Surrogate-model predictions

Crystal & Functional & Remark & Work of separation [J/m²] \\
\hline
CuAl(10-1)/Ru5Si3(100) interface & ML-r2SCAN+rVV10 & - & 4.54 \\
Al(111)/Fe(110) interface & ML-r2SCAN+rVV10 & - & 3.79 \\
SiO2(101) (I-42d)/OsP2(010) interface & ML-r2SCAN+rVV10 & - & 1.88 \\
Pm-3m ScAl3(110) on P63mc PbI2(0001) & ML-r2SCAN+rVV10 & this method failed a lab check: work of separation & 0.5 \\
NiB(110)/Mo3Si(110) interface & ML-r2SCAN+rVV10 & - & 5.84 \\
Ta(110)/AlInN2(110) [wurtzite (10-10)] interface & ML-r2SCAN+rVV10 & this method failed a lab check: work of separation & 3.08 \\
R-3c Ni3C(01-12) on R-3m KErTe2(10-14) & ML-r2SCAN+rVV10 & this method failed a lab check: work of separation & 1.87 \\
ZrTe(11-20)/CaHI(001) interface & ML-r2SCAN+rVV10 & this method failed a lab check: work of separation & 0.27 \\
Lu(10-10)/TiAl3(112) interface & ML-r2SCAN+rVV10 & - & 2.77 \\
Mo3Ge(110)/PbS(100) interface & ML-r2SCAN+rVV10 & this method failed a lab check: work of separation & 2.54 \\
P63/mmc Co(0001) on Fm-3m DyH2(111) & ML-r2SCAN+rVV10 & - & 2.4 \\
Cs2P3(001)/AlN(10-10) interface & ML-r2SCAN+rVV10 & - & 0.37 \\
ilmenite-type CaSnO3(01-12)/SrHfO3(101) interface & ML-r2SCAN+rVV10 & - & 2.39 \\
rutile-type GeO2(110) covered by Cd(0001) & ML-r2SCAN+rVV10 & this method failed a lab check: a work of adhesion's change between two substrates & 0.7 \\
Pmn21 Te2SO7(010) on I4/mcm RbN3(001) & ML-r2SCAN+rVV10 & - & 0.32 \\
Ga(001)/CuSbS2(001) interface & ML-r2SCAN+rVV10 & this method failed a lab check: work of separation & 0.57 \\